Surrogate-model predictions

I4/mmm Ba2ZrS4(001) on Pm-3m RbCaF3(100) by estimated r2SCAN+rVV10 → work of separation 0.6 J/m²
NdZn (110)/V (100) interface by estimated r2SCAN+rVV10 → work of separation 2.94 J/m²
Ir (100)/Ru5Si3 (110) interface by estimated r2SCAN+rVV10 → work of separation 5.39 J/m²
HfTe5 (010)/Pt2Te3 (0001) interface by estimated r2SCAN+rVV10 → work of separation 0.26 J/m²
Fe (110) coating on FeSi-type CoSi (001) by estimated r2SCAN+rVV10 (remark: this method has passed no lab check, and failed one on pairs that react) → work of separation 3.75 J/m²
ZrS (001)/tetragonal PbTiO3 (210) interface by estimated r2SCAN+rVV10 (remark: this method failed a lab check: work of separation) → work of separation 1.19 J/m²
SrMg2Bi2 (0001)/NaBr (100) interface by estimated r2SCAN+rVV10 → work of separation 0.43 J/m²
Pnma Ni3B(001) on Cmcm TaB(010) by estimated r2SCAN+rVV10 → work of separation 5.77 J/m²